Neural-network predictions (not calculations):

RbSb3Se5 (P21/c) by ML-r²SCAN+rVV10 shifted to the HSE06 gap → onset of direct absorption at 10 per μm 2.13 eV
Sr3Ta6Si4O26 (P-62m) by ML-r²SCAN shifted to the HSE06 gap → onset of direct absorption at 10 per μm 5.53 eV
Sc2GaVS6 (R3) by ML-r²SCAN+U shifted to the HSE06 gap → onset of direct absorption at 10 per μm 2.40 eV
KCa2Cl5 (Immm) by ML-r²SCAN+rVV10 shifted to the HSE06 gap → onset of direct absorption at 10 per μm 7.07 eV
LiHoBe2H8 (P-3) by ML-r²SCAN shifted to the HSE06 gap → onset of direct absorption at 10 per μm 5.19 eV
P10H13Cl2N3O4 (Imm2) by ML-r²SCAN+rVV10 shifted to the HSE06 gap → onset of direct absorption at 10 per μm 4.57 eV
AcAgSSe (R-3m) by ML-r²SCAN+rVV10 shifted to the HSE06 gap → onset of direct absorption at 10 per μm 3.29 eV
Bi3ScO6 (Cmc21) by ML-r²SCAN shifted to the HSE06 gap + spin-orbit coupling → onset of direct absorption at 10 per μm 3.45 eV